formula & space group & system & method & ΔE$_{f}$ [eV] \\
\hline
Al$_{2}$NbZr & Pnma, orthorhombic & neutral $\mathrm{V_{Nb}}$ center, Nb-rich regime & ML-r²SCAN & 2.83 \\
Ag2WSe4 & I-42m & neutral Ag vacancy, Ag-rich & ML-r²SCAN+rVV10 & 0.88 \\
NbCd$_{2}$Pt$_{3}$ & R$\bar{3}$m, rhombohedral & neutral $\mathrm{V_{Pt}}$ center, Pt-rich regime & ML-r²SCAN & 1.92 \\
Zn$_{2}$CdSe$_{3}$ & Cc, monoclinic & neutral $\mathrm{V_{Se}}$ center, Se-rich regime & ML-r²SCAN+rVV10 & 3.16 \\
FeIn$_{3}$P$_{4}$ & P$\bar{4}$3m, cubic & neutral $\mathrm{V_{P}}$ center, P-rich regime & ML-r²SCAN & 2.21 \\
NiMnAs$_{2}$ & P$\bar{3}$m1, trigonal & neutral $\mathrm{V_{Mn}}$ center, Mn-rich regime & ML-r²SCAN & 1.21 \\
AsTe$_{2}$ & C2, monoclinic & neutral $\mathrm{V_{Te}}$ center, Te-rich regime & ML-r²SCAN+rVV10 & 0.63 \\
Mo$_{4}$YNa$_{5}$O$_{16}$ & I4$_{1}$/a, tetragonal & neutral $\mathrm{V_{O}}$ center, O-rich regime & ML-r²SCAN & 5.04 \\
ScAl2 & Fd-3m & neutral Al vacancy, Al-rich & ML-r²SCAN & 2.15 \\
Al$_{4}$NiFe$_{3}$ & P2/m, monoclinic & neutral $\mathrm{V_{Ni}}$ center, Ni-rich regime & ML-r²SCAN & 1.53 \\
BaSrTi4O10 & Pm & neutral Ti vacancy, Ti-rich & ML-r²SCAN & 12.92 \\
Au$_{8}$Pt$_{7}$Sr$_{3}$ & R3m, rhombohedral & neutral $\mathrm{V_{Pt}}$ center, Pt-rich regime & ML-r²SCAN & 0.48 \\